Estimates from a network trained on simulations for materials that may not exist (not simulated directly)

| Compound | Symmetry | Method | Volume dependence of the magnetic moment, ∂ln m/∂ln V |
|---|---|---|---|
| V₂CSe₂ | #121 | ML-DFT (r2SCAN) | 4.96 |
| Ti₃MnAl₂P₂ | #156 | ML-DFT (r2SCAN) | 2.52 |
| K5Mn2O4 | P-1 | ML-DFT (r2SCAN) | 0.09 |
| Ba₂Ag₂NiO₂Se₂ | #139 | ML-DFT (r2SCAN) | 0.15 |
| CrCu₄Ge₂ | #166 | ML-DFT (r2SCAN) | 0.72 |
| Ba4FeTaO8 | Cmmm | ML-r2SCAN+U | 0.01 |
| Ca₂MnPd₃Ge₄ | #115 | ML-DFT (r2SCAN) | 0.52 |
| Ti3CuRu2 | P4/mmm | ML-DFT (r2SCAN) | 2.71 |
| MnAgMo₆S₆ | #12 | ML-r2SCAN+rVV10 | 0.24 |
| In₃Co₂Ge₄ | #12 | ML-DFT (r2SCAN) | 4.07 |
| MnPtAsO6 | R3m | ML-r2SCAN+U | 0.47 |